{"formula": "Ta-Ru-Sn compound Ta3Ru8Sn5", "sg": "Cmmm", "xc": "ML-r2SCAN meta-GGA", "volumetric mass density [g/cm³]": 12}